Machine-learning estimates, not calculations

P213 PdGa(110) on Fm-3m SrTe(100) | ML-predicted r2SCAN+rVV10 (remark: this method failed a lab check: work of separation) | interface separation energy: 1.03 J/m2
Fm-3m GeTe(110) on P63/mmc K3Sb(10-10) | ML-predicted r2SCAN+rVV10 | interface separation energy: 0.54 J/m2